AlInS3 (P6_1, no. 169) by ML-r2SCANh => high-frequency dielectric constant 4.87
Hf4O16Sn3Ti (Immm, no. 71) by ML-hybrid DFT (HSE06) => high-frequency dielectric constant 4.23
AlHgLa3S7 (P6_3, no. 173) by ML-DFT (r2SCAN) => high-frequency dielectric constant 6.47
AlO6ScY2 (I-42m, no. 121) by ML-hybrid DFT (HSE06) => high-frequency dielectric constant 3.87
C14H10Cl4 (P2_1, no. 4) by ML-DFT (r2SCAN) => high-frequency dielectric constant 2.98
RbS3SiTl (C2/m, no. 12) by ML-DFT (r2SCAN) => high-frequency dielectric constant ε_∞ (r2SCAN) 4.40
BaSr2As2 (P-3m1) by ML-r2SCAN and r2SCAN+rVV10 => high-frequency dielectric constant 6.44
Bi2Se5Sn2 (P2_1/m, no. 11) by ML-r2SCAN and r2SCAN+rVV10 => high-frequency dielectric constant 19.2
Ca2BiMnO6 (Cmc21) by ML-hybrid DFT (HSE06) => high-frequency dielectric constant 3.92
Mn2O4Sr (Pbcm, no. 57) by ML-DFT (r2SCAN) => high-frequency dielectric constant 4.87
Mg3N4Y2 (P6_3/mmc, no. 194) by ML-DFT (r2SCAN) => high-frequency dielectric constant ε_∞ (r2SCAN) 5.97
BaRa2ZnSb2O9 (P-3m1) by ML-DFT (r2SCAN) => high-frequency dielectric constant ε_∞ (r2SCAN) 4.35